ML-r2SCAN+rVV10 predicts that TiN(001) on ZnWO4(010) (wolframite structure) (remark: this method failed a lab check) has a work of separation of 1.10 J/m².

ML-r2SCAN+rVV10 predicts that amorphous Mg87Y13 oxide (remark: a learned potential made the glass) has a Young's modulus of 121 GPa.